Estimated by a model fitted to DFT

formula; symmetry; case; functional; result
m-HfO2; -; Zr substituting for Hf adjacent to Nb at a site normally held by Hf; surrogate HSE06; equilibrium binding energy at mid-gap 0 eV
diamond cubic Si; -; La_Si-S_Si complex; ML-HSE06; charge-neutral pair binding energy 2.04 eV
4H-SiC; P63mc; nearest-neighbor pair of interstitial Mn and Sn on the C site; surrogate HSE06; binding energy of the +3 complex 0.46 eV
alpha-GaN; -; nearest-neighbor pair of a fluorine interstitial and yttrium at a gallium site; estimated HSE06; charge-neutral pair binding energy 0.71 eV